Neither calculated nor measured, every value below is a machine-learned model's estimate of what the named method would find. Some random noise has been added.

Question: For an interstitial H atom sitting between the Pd film and the Si(111) surface (remark: an idealized interface), what is the energy of segregation (dopant at the optimal interface site minus dopant in the semiconductor) in ML-predicted r2SCAN? Answer: -0.7 eV.
The ML-predicted HSE06 functional places the defect binding energy (pair and separate parts all uncharged, positive means bound) for the Ru interstitial immediately neighbouring one Cu atom in an interstitial position in SiGe at 0.7 eV.
Going by ML-predicted HSE06, the neutral-pair binding energy for Ta on the Ge sublattice and Zr on the Si sublattice in adjacent positions in the SiGe, ordered as zinc blende (the real alloy is random) lattice should be 2.2 eV.
Applied to one Au atom in an interstitial position adjacent to the P_Y substitutional defect in bixbyite Y2O3, ML-predicted HSE06 gives the complex binding energy (sum of the two neutral formation energies minus that of the neutral pair) as 5.36 eV.
As for interstitial Ta at the Ge(001) face beneath a layer of Pd (fcc) (remark: an idealized interface), the segregation energy (energy change on moving the dopant from inside the semiconductor to its most stable interface site) with ML-predicted r2SCAN comes out at about -2.9 eV.
Result for the vacancy-centred Te2V cluster in silicon with the Au_i defect attached (remark: all defects neutral), ML-predicted HSE06 level, stepwise interstitial binding energy: about 3.7 eV.
Density functional theory with ML-predicted r2SCAN puts the interfacial segregation energy (energy at the preferred interface site, taking the semiconductor interior as zero) for the H interstitial at the interface of YRh on Si(111) (remark: an idealized interface) at -1.34 eV.
The ML-predicted HSE06 result for the pairwise binding energy of SiGe, ordered as zinc blende (the real alloy is random) containing an extra Ru atom between lattice sites and substitutional La on the Ge site as nearest neighbours (remark: all defects neutral) is 2.6 eV.
Method: ML-predicted HSE06; property: interstitial detachment energy (cost of moving the added interstitial far from the cluster, all species neutral); structure: the defect in germanium made by adding interstitial Ta to the vacancy-dopant cluster In2V; value: 2.3 eV.
Density functional theory with ML-predicted r2SCAN+rVV10 puts the relaxed work of separation (cost per unit area of detaching the film, with the impurity on the more favourable face) for an interface holding 11.4 atoms of O per square nanometre between Tl(0001) and B-ended CuAl2-type W2B(001) (remark: this method has passed no lab check, and failed one on pairs that react) at 1.1 J/m².
The ML-predicted HSE06 defect-pair binding energy for a pair of adjacent defects in silicon comprising an extra Zn atom between lattice sites and a substitutional La atom (remark: all defects neutral) is 2.7 eV.
